Estimates, from a fitted model

# ML-estimated bulk modulus K [gigapascals]; ML-estimated average atomic volume [Å³ per atom]; ML-estimated ΔH_f [eV per atom]; ML-estimated thermal conductivity κ [W/m·K]
CuFe2, 136 12.05 0.09 57
SKAs<sub>2</sub> (P4/nmm), 16.9 28.1 -0.56 1.49
Fe2.1937In0.7312Ca0.081Mg0.069Al1.9Si3O12, 180 9.99 -2.77 4.07
Rb<sub>2</sub>TeF<sub>6</sub>, 19.2 18.12 -2.57 0.81
Tl2Te2S, 21.9 30.8 -0.20 0.470
PrB2, 137 13.35 -0.56 28.2
Ti0.03Zr0.97Mo2 (Fd-3m), 202 18.18 -0.05 49.6
SiBiTe, 28.2 30.8 -0.12 2.11
In<sub>3</sub>As<sub>5</sub>P<sub>2</sub>, 52 23.0 -0.16 2.02
Mg<sub>0.89</sub>Sn<sub>0.11</sub>O, 142 10.07 -2.89 5.7
Ba<sub>2</sub>CoO<sub>2</sub>Ca<sub>2</sub>Se<sub>2</sub> (I4/mmm), 55 22.8 -2.28 1.56
Ca<sub>3</sub>P, 31.3 33.2 -0.80 16.6
Sb<sub>0.02</sub>As<sub>0.98</sub>, 40.2 22.2 0.00 8.3
Eu<sub>2</sub>ZnAs<sub>2</sub>, 52 25.8 -1.16 1.34
EuIrP<sub>0.1</sub>Ge<sub>2.9</sub>, 98 19.46 -0.66 9.3
K<sub>1.6</sub>Na<sub>0.4</sub>MgC<sub>2</sub>O<sub>6</sub>, 55 12.22 -2.15 2.10